Estimated by a model fitted to DFT

the interface between Fe (110) and Mo-ended Mo3Si (110) was studied in ML-estimated r2SCAN+rVV10 (remark: this method has passed no lab check, and failed one on pairs that react), where its interfacial work of separation equals 5.32 J/m². Within ML-estimated r2SCAN+rVV10, cubic TiW (110) [bcc (110)] grown on monoclinic Ga2Se3 (010) (remark: this method failed a lab check: work of separation) is found to have an interfacial work of separation of 2.4 J/m². tetragonal Ti3Ge (110) grown on cubic ZrC (100) was studied in ML-estimated r2SCAN+rVV10, where its interfacial work of separation equals 2.69 J/m². Within ML-estimated r2SCAN+rVV10, ε-Ni3N (10-11) grown on orthorhombic As2SO6 (001) (remark: this method failed a lab check: work of separation) is found to have an interfacial work of separation of 1.31 J/m². Within ML-estimated r2SCAN+rVV10, cubic Ge (100) grown on tetragonal ZnSiAs2 (100) is found to have an interfacial work of separation of 1.46 J/m². P-4m2 HgCdTe2(001) [zincblende (100)] on Fm-3m LaP(100) was studied in ML-estimated r2SCAN+rVV10, where its interfacial work of separation equals 0.59 J/m². zircon-type YVO4 (100) grown on rhombohedral Bi2Se3 (0001) was studied in ML-estimated r2SCAN+rVV10, where its interfacial work of separation equals 0.28 J/m². Within ML-estimated r2SCAN+rVV10, TiSi2 (001) [Cmcm] grown on M'-type GdTaO4 (11-1) (remark: this method failed a lab check: work of separation) is found to have an interfacial work of separation of 1.02 J/m². cubic La (100) grown on tetragonal Mo2N (101) was studied in ML-estimated r2SCAN+rVV10, where its interfacial work of separation equals 3.43 J/m². Within ML-estimated r2SCAN+rVV10, the interface between Al (111) and Al-ended Nb2AlC (0001) (remark: this method has passed no lab check, and failed one on pairs that react) is found to have an interfacial work of separation of 2.38 J/m². tetragonal ZrAl3 (001) grown on cubic BaSnO3 (110) was studied in ML-estimated r2SCAN+rVV10 (remark: this method failed a lab check: work of separation), where its interfacial work of separation equals 2.51 J/m². Cmc21 WP2(111) on Fm-3m MgSe(100) was studied in ML-estimated r2SCAN+rVV10 (remark: this method failed a lab check: work of separation), where its interfacial work of separation equals 0.63 J/m². the interface between Na (110) and Ni2Si (210) was studied in ML-estimated r2SCAN+rVV10 (remark: this method has passed no lab check, and failed one on pairs that react), where its interfacial work of separation equals 1.54 J/m². body-centered cubic Mo (100) grown on cubic LaMg2 (111) was studied in ML-estimated r2SCAN+rVV10, where its interfacial work of separation equals 2.97 J/m². Within ML-estimated r2SCAN+rVV10, monoclinic MoO2 (010) grown on rhombohedral InF3 (01-12) (remark: this method failed a lab check: work of separation) is found to have an interfacial work of separation of 1.51 J/m². orthorhombic Ru5Si3 (010) grown on cubic LaRh2 (100) was studied in ML-estimated r2SCAN+rVV10, where its interfacial work of separation equals 3.86 J/m².